Estimates from a network trained on simulations for possibly hypothetical materials (not simulated directly)

ML-r²SCAN gives a LaGa2/CdTe (110) Schottky junction an areal energy density of the interface of -0.16 J m⁻².
ML-r2SCAN+rVV10 gives amorphous Al–Si–Hf–Zr–O (24.7 at.% Al, 6 at.% Si, 4.1 at.% Hf, 2.6 at.% Zr and 62.5 at.% O) (remark: a learned potential made the glass) a density (d) of 4.07 g/cm^3.
ML-r2SCAN, from the Fermi surface gives AsAuSr (F-43m) an average Drude plasma frequency of 0.92 eV.
ML-r2SCAN+rVV10 predicts that monoclinic InTaO4 (010) grown on tetragonal CuAlS2 (110) (remark: this method failed a lab check) has a work of separation of 1.33 J m⁻².